ML-DFT-r2SCAN predicts that TmIr2Si (102) (Pnma, no. 62) has an E_surf of 2.01 J/m^2.
ML-DFT-PBEsol gives the (210) surface of PdIrBe4 (F-43m) an E_surf of 2.56 J/m^2.